Estimates from a network trained on simulations for materials that may not exist (not simulated directly):

Formula; Method; Remark; Result
Fm-3m Ag (110) on Cmc2₁ Al₄CO₄ (010); ML-r2SCAN+rVV10 with HSE06 band edges; this method failed a lab check; n-SBH 1.69 eV
bilayer ThNBr; ML-r2SCAN+rVV10; this method failed a lab check; ideal work of separation 0.368 J m⁻²